Machine-learning estimates, not calculations

zinc-blende SiC, N on the C site next to an extra, interstitial Mn atom by ML-estimated HSE06 → Fermi-level-dependent binding energy at the valence band's top -1.21 eV
monoclinic HfO2, nearest-neighbour pair of an interstitial Cu atom and a single Al atom replacing Hf by ML-predicted HSE06 (remark: shallow levels aren't counted) → 0/-2 level relative to the VBM 5.15 eV
monoclinic ZrO2 (space group P21/c), complex of nitrogen in place of one oxygen atom and an extra, interstitial iron atom by ML-estimated HSE06 (remark: shallow levels aren't counted) → +1/0 level below the conduction band minimum 2.26 eV
α-Al2O3, substitutional iron on the aluminum sublattice paired with rhenium substituting for aluminum by ML-predicted HSE06 (remark: shallow levels aren't counted) → +2/+1 level relative to the VBM 2.67 eV
β-Ga2O3, C_Ga-Mn_Ga pair by estimated HSE06 → binding energy of the +3 complex 0.18 eV
HfZrO4 (space group Pc), Be on Hf's site next to interstitial Be, an ordered alloy by surrogate HSE06 → binding energy evaluated at mid-gap 2.18 eV
diamond cubic silicon, pair made of the vanadium interstitial and substitutional Al by surrogate DFT-HSE06 (remark: shallow levels aren't counted) → (+2/+1) double donor level above the valence band 0.02 eV